{"formula": "Ca₂Ir₂In", "sg": "C2/c, No. 15", "xc": "ML-r2SCAN meta-GGA", "interband ε2 (2 eV)": 16}
{"formula": "PaMnSi", "sg": "P6̄2m, No. 189", "xc": "ML-r2SCAN meta-GGA", "elastic constant (C12) [GPa]": 56}